Rough figures, taken from calculations and perturbed at random

monoclinic hafnium oxide, Ba dopant on a Hf site next to an Al dopant on a Hf site (Ba_Hf–Al_Hf) by approximate HSE06 => binding energy E_b (Al_Hf′ + Ba_Hf′′ ⇌ (Al_Hf-Ba_Hf)′′′, energy cost of separating the pair) 0.88 eV